ML estimates for possibly hypothetical materials (not first-principles results):

Calculations on the AlSb/In0.0625Al0.25Ga0.6875Sb heterojunction, (001) orientation, at the in-plane lattice constant of InAs with ML-HSE06 with spin–orbit coupling (remark: this method failed a lab check) yield an electron barrier from the first layer into the second of -0.2 eV.
Calculations on the Zn0.0625Mg0.9375S0.5625Se0.4375/In0.5Ga0.5As heterojunction, (110) orientation, at the in-plane lattice constant of InP with ML-HSE06 with spin–orbit coupling (remark: this method failed a lab check) yield an electron barrier from the first layer into the second of -0.9 eV.
Calculations on the InAs/AlP0.3125Sb0.6875 heterojunction, (110) orientation, at the in-plane lattice constant of InP with ML-HSE06 with spin–orbit coupling (remark: this method failed a lab check) yield an electron barrier from the first layer into the second of 0.8 eV.
Calculations on the In0.3125Al0.6875As/MgS0.8125Te0.1875 heterojunction, (110) orientation, at the in-plane lattice constant of InP with ML-HSE06 with spin–orbit coupling (remark: this method failed a lab check) yield an electron barrier from the first layer into the second of 0.2 eV.
With ML-HSE06 with spin–orbit coupling, we obtain for the AlAs0.75Sb0.25/In0.4375Al0.125Ga0.4375As0.75Sb0.25 heterojunction, (001) orientation, at the in-plane lattice constant of InAs (remark: this method failed a lab check) an electron barrier from the first layer into the second of -0.5 eV.
Calculations on In0.375Ga0.625P0.125Sb0.875/Al0.1875Ga0.8125Sb on InP(001) with ML-HSE06 with spin–orbit coupling (remark: this method failed a lab check) yield an electron barrier from the first layer into the second of 0.3 eV.
With ML-HSE06 with spin–orbit coupling, we obtain for the In0.8125Ga0.1875As0.3125P0.6875/Al0.3125Ga0.6875As heterojunction, (001) orientation, at the in-plane lattice constant of In0.4375Ga0.5625As (remark: this method failed a lab check) an electron barrier from the first layer into the second of 0.3 eV.
With ML-HSE06 with spin–orbit coupling, we obtain for the Si0.09375Ge0.90625/Si0.625Ge0.375 heterojunction, (001) orientation, at the in-plane lattice constant of Si0.78125Ge0.21875 (remark: this method failed a lab check) an electron barrier from the first layer into the second of -0.2 eV.
With ML-HSE06 with spin–orbit coupling, we obtain for AlAs0.75Sb0.25/In0.6875Al0.3125As on In0.6875Ga0.3125As(001) (remark: this method failed a lab check) an electron barrier from the first layer into the second of -0.5 eV.
With ML-HSE06 with spin–orbit coupling, we obtain for the AlAs0.6875P0.3125/Ge0.90625Sn0.09375 heterojunction, (110) orientation, at the in-plane lattice constant of Ge0.875Sn0.125 (remark: this method failed a lab check) an electron barrier from the first layer into the second of -0.2 eV.
Calculations on the MgTe/Cd0.25Mg0.75Se0.25Te0.75 heterojunction, (001) orientation, at the in-plane lattice constant of Zn0.5Cd0.5Te with ML-HSE06 with spin–orbit coupling (remark: this method failed a lab check) yield an electron barrier from the first layer into the second of -0.6 eV.
Calculations on InSb/Al0.375Ga0.625As0.25P0.75 on InP(001) with ML-HSE06 with spin–orbit coupling (remark: this method failed a lab check) yield an electron barrier from the first layer into the second of 0.1 eV.